Within ML-r2SCAN+rVV10, amorphous H61Ca12Si19C8 at 1.943 g/cm³ (remark: a learned potential made the glass) is found to have an energy of formation from the elements of -0.23 eV/atom.
a-Zn–Mg–O (31.5 at.% Zn, 18.5 at.% Mg and 50 at.% O) was studied in ML-r2SCAN+rVV10 (remark: a learned potential made the glass), where its energy of formation from the elements equals -1.99 eV/atom.
amorphous C90Hf10 oxide was studied in ML-r2SCAN+rVV10 (remark: a learned potential made the glass), where its energy of formation from the elements equals -2.32 eV/atom.
WPtAl amorphous alloy (atomic ratio W:Pt:Al = 81:13:6) was studied in ML-DFT-r2SCAN (remark: a learned potential made the glass), where its energy of formation from the elements equals 0.25 eV/atom.
a-Al–B–Si–O–N (17.7 at.% Al, 10.4 at.% B, 10.4 at.% Si, 58.4 at.% O and 3.1 at.% N) was studied in ML-r2SCAN+rVV10 (remark: a learned potential made the glass), where its energy of formation from the elements equals -2.83 eV/atom.
Within ML-r2SCAN+rVV10, a-InTiTeSe (atomic ratio In:Ti:Te:Se = 10:4:69:17) (remark: a learned potential made the glass) is found to have an energy of formation from the elements of -0.10 eV/atom.
Within ML-r2SCAN+rVV10, amorphous Ba54Si46 oxide (remark: a learned potential made the glass) is found to have an energy of formation from the elements of -3.19 eV/atom.
Within ML-DFT-r2SCAN, CoHfP amorphous alloy (atomic ratio Co:Hf:P = 71:17:12) (remark: a learned potential made the glass) is found to have an energy of formation from the elements of -0.21 eV/atom.
Within ML-DFT-r2SCAN, amorphous Ni77Zr9Ti9Nb5 (remark: a learned potential made the glass) is found to have an energy of formation from the elements of -0.21 eV/atom.
Within ML-r2SCAN+rVV10, amorphous Al74Ti19Y7 oxide (remark: a learned potential made the glass) is found to have an energy of formation from the elements of -3.30 eV/atom.
a-Ca–B–Zr–Ti–O (30 at.% Ca, 8.5 at.% B, 4.5 at.% Zr, 1.8 at.% Ti and 55.3 at.% O) was studied in ML-r2SCAN+rVV10 (remark: a learned potential made the glass), where its energy of formation from the elements equals -3.18 eV/atom.
a-LaCuSe (atomic ratio La:Cu:Se = 61:7:32) was studied in ML-DFT-r2SCAN (remark: a learned potential made the glass), where its energy of formation from the elements equals -1.16 eV/atom.
Within ML-r2SCAN+rVV10, amorphous Si64Ti30Zr6 oxide (remark: a learned potential made the glass) is found to have an energy of formation from the elements of -3.08 eV/atom.
Within ML-r2SCAN+rVV10, a-GeAsSe (atomic ratio Ge:As:Se = 45:11:44) (remark: a learned potential made the glass) is found to have an energy of formation from the elements of -0.09 eV/atom.
a-Hf–Al–Zr–O–N (32.4 at.% Hf, 4.5 at.% Al, 3.6 at.% Zr, 20.8 at.% O and 38.7 at.% N) was studied in ML-r2SCAN+rVV10 (remark: a learned potential made the glass), where its energy of formation from the elements equals -2.36 eV/atom.
a-Hf–Ti–La–O (27.9 at.% Hf, 4.4 at.% Ti, 1.3 at.% La and 66.4 at.% O) was studied in ML-r2SCAN+rVV10 (remark: a learned potential made the glass), where its energy of formation from the elements equals -3.69 eV/atom.
amorphous B60Sn31In9 oxide was studied in ML-r2SCAN+rVV10 (remark: a learned potential made the glass), where its energy of formation from the elements equals -2.15 eV/atom.
Within ML-r2SCAN+rVV10, a-AgTeSe (atomic ratio Ag:Te:Se = 4:52:44) (remark: a learned potential made the glass) is found to have an energy of formation from the elements of 0.10 eV/atom.
Within ML-r2SCAN+rVV10, amorphous In8Si49Sn43 (remark: a learned potential made the glass) is found to have an energy of formation from the elements of 0.21 eV/atom.
a-InGeSeS (atomic ratio In:Ge:Se:S = 18:19:31:32) was studied in ML-r2SCAN+rVV10 (remark: a learned potential made the glass), where its energy of formation from the elements equals -0.39 eV/atom.
Within ML-DFT-r2SCAN, GaSiB amorphous alloy (atomic ratio Ga:Si:B = 71:13:16) (remark: a learned potential made the glass) is found to have an energy of formation from the elements of 0.19 eV/atom.
a-AlTeSe (atomic ratio Al:Te:Se = 24:54:22) was studied in ML-r2SCAN+rVV10 (remark: a learned potential made the glass), where its energy of formation from the elements equals -0.30 eV/atom.
a-Al–Si–Ge–O (18.6 at.% Al, 13.1 at.% Si, 4.7 at.% Ge and 63.6 at.% O) was studied in ML-r2SCAN+rVV10 (remark: a learned potential made the glass), where its energy of formation from the elements equals -2.87 eV/atom.
a-Nb–Ta–O (15.4 at.% Nb, 13.1 at.% Ta and 71.4 at.% O) was studied in ML-r2SCAN+rVV10 (remark: a learned potential made the glass), where its energy of formation from the elements equals -2.92 eV/atom.
amorphous Fe57N43 oxynitride with 50% N was studied in ML-r2SCAN+rVV10 (remark: a learned potential made the glass), where its energy of formation from the elements equals -0.85 eV/atom.
Within ML-r2SCAN+rVV10, a-Bi–Lu–O (31.2 at.% Bi, 8.8 at.% Lu and 60 at.% O) (remark: a learned potential made the glass) is found to have an energy of formation from the elements of -1.80 eV/atom.
a-Sn–Si–O (22.7 at.% Sn, 10.7 at.% Si and 66.7 at.% O) was studied in ML-r2SCAN+rVV10 (remark: a learned potential made the glass), where its energy of formation from the elements equals -2.07 eV/atom.
a-Sr–Ta–O (29.2 at.% Sr, 11.9 at.% Ta and 58.9 at.% O) was studied in ML-r2SCAN+rVV10 (remark: a learned potential made the glass), where its energy of formation from the elements equals -3.20 eV/atom.
Within ML-r2SCAN+rVV10, a-Hf–Al–O–N (26.2 at.% Hf, 12.9 at.% Al, 39.6 at.% O and 21.3 at.% N) (remark: a learned potential made the glass) is found to have an energy of formation from the elements of -2.84 eV/atom.
TaFeSrSc amorphous alloy (atomic ratio Ta:Fe:Sr:Sc = 48:25:24:3) was studied in ML-DFT-r2SCAN (remark: a learned potential made the glass), where its energy of formation from the elements equals 0.29 eV/atom.
Within ML-r2SCAN+rVV10, a-Al–Zr–Sn–O (21.8 at.% Al, 9.2 at.% Zr, 5.9 at.% Sn and 63 at.% O) (remark: a learned potential made the glass) is found to have an energy of formation from the elements of -3.05 eV/atom.
Within ML-r2SCAN+rVV10, a-Zn–Zr–O–N (22.6 at.% Zn, 22.6 at.% Zr, 28.5 at.% O and 26.3 at.% N) (remark: a learned potential made the glass) is found to have an energy of formation from the elements of -1.93 eV/atom.